Rough figures, taken from calculations and perturbed at random

| Crystal | System | Theory | Location of ε(0/-1) above the valence band edge [eV] |
|---|---|---|---|
| hexagonal BN | O_N substitution | approximate HSE06 | 5.38 |